## tetragonal PrOBr (P4/nmm), Se substituting for Br (SeBr), under the most favorable growth conditions for the defect
ML-r2SCAN+rVV10 with HSE06 band edges results
remark: further charges may be stable
energy of formation for net charge -1 with the electron chemical potential at the VBM: 2.89 eV

## Na2ScSbSe4 (P2/m)
ML-r2SCAN shifted to the HSE06 gap results
predicted absorption onset energy minus bandgap: 0.484 eV

## tetragonal Y2Ir4Nb3Sb (P-4m2)
ML-r2SCAN meta-GGA results
ħω_p (intraband, unscreened): 2.86 eV

## monoclinic Ta4Sn5Pd5 (Cm)
ML-r2SCAN shifted to the HSE06 gap results
photon energy at which the direct absorption coefficient reaches 10 μm⁻¹: 1.45 eV